orthorhombic Na$_{6}$Zn$_{2}$Cu$_{4}$IrAu$_{2}$ in Cmcm, #63 was studied in ML-r²SCAN, where its elastic constant (C66) equals 18.2 GPa.
Within ML-r²SCAN, cubic BaScB$_{12}$ in Fm-3m, #225 is found to have a rms Fermi velocity of 7.03 ×10⁵ m/s.